Rough figures, taken from calculations and perturbed at random.

Evaluating the conduction band discontinuity ΔE_c (positive if higher in Al0.5Ga0.5As) for Al0.875Ga0.125P0.9375Sb0.0625/Al0.5Ga0.5As on GaAs(001) with approximate HSE06 + SOC gives about 0.60 eV.
Here the conduction band discontinuity ΔE_c (positive if higher in InP) for CdS/InP on InP(110) (remark: this method failed a lab check: barrier for electrons) is given by approximate HSE06 + SOC as about 0.04 eV.
According to approximate HSE06 + SOC, the conduction band discontinuity ΔE_c (positive if higher in ZnS0.375Se0.625) for GaAs0.1875P0.8125/ZnS0.375Se0.625 on ZnS0.9375Te0.0625(110) (remark: this method failed a lab check: barrier for electrons) equals about 0.06 eV.
The approximate HSE06 + SOC conduction band discontinuity ΔE_c (positive if higher in Zn0.125Mg0.875S) for the HgxZn1−xS (x = 0.625)/ZnxMg1−xS (x = 0.125) heterojunction grown on GaAs(110) is about 1.49 eV.
Within approximate dielectric-dependent hybrid + SOC, the conduction band discontinuity ΔE_c (positive if higher in β-Al0.75Ga1.25O3) for the β-Al1.25In0.25Ga0.5O3/β-(AlxGa1−x)2O3 (x = 0.375) heterojunction grown on β-Al0.75Ga1.25O3(001) comes to about -0.14 eV.
Within approximate HSE06 + SOC, the conduction band discontinuity ΔE_c (positive if higher in In0.5Ga0.5As) for the GaAs1−xPx (x = 0.8125)/InxGa1−xAs (x = 0.5) heterojunction grown on Al0.9375Ga0.0625As(001) comes to -0.5 eV.
Here the conduction band discontinuity ΔE_c (positive if higher in LaAl0.5Sc0.5O3) for the SrTiO3/LaAlxSc1−xO3 (x = 0.5) heterojunction grown on LaAl0.5Sc0.5O3(001) (remark: this method failed a lab check: barrier for electrons) is given by approximate dielectric-dependent hybrid + SOC as about 2.47 eV.
Density functional theory with approximate HSE06 + SOC puts the conduction band discontinuity ΔE_c (positive if higher in Al0.9375Ga0.0625N) for the GaN/AlxGa1−xN (x = 0.9375) heterojunction grown on GaN(0001) at about 0.93 eV.
Result for In0.375Al0.625As0.25Sb0.75/Al0.9375Ga0.0625Sb on GaSb(110), approximate HSE06 + SOC level, conduction band discontinuity ΔE_c (positive if higher in Al0.9375Ga0.0625Sb): about 0.06 eV.
Within approximate HSE06 + SOC, the conduction band discontinuity ΔE_c (positive if higher in GaAs0.4375P0.5625) for Al0.5Ga0.5As/GaAs0.4375P0.5625 on GaAs(001) comes to about -0.22 eV.
Approximate HSE06 + SOC puts the conduction band discontinuity ΔE_c (positive if higher in ZnSe) for the ZnxCd1−xSe (x = 0.6875)/ZnSe heterojunction grown on GaAs(001) at about 0.25 eV.
Note on the ZnTe/CdS1−xSex (x = 0.8125) heterojunction grown on ZnTe(001): conduction band discontinuity ΔE_c (positive if higher in CdS0.1875Se0.8125) with approximate HSE06 + SOC is about -1.5 eV.
Based on approximate HSE06 + SOC, the conduction band discontinuity ΔE_c (positive if higher in AlAs0.25P0.75) for the Al0.5Ga0.5As0.125P0.875/AlAs1−xPx (x = 0.75) heterojunction grown on GaP(001) is estimated at -0.37 eV.
Within the approximate dielectric-dependent hybrid + SOC approximation, the conduction band discontinuity ΔE_c (positive if higher in K0.5Ag0.5Ta0.5Sb0.5O3) for the PbSnxTi1−xO3 (x = 0.25)/K0.5Ag0.5Ta0.5Sb0.5O3 heterojunction grown on SrTiO3(001) (remark: this method failed a lab check: barrier for electrons) takes the value 1.1 eV.
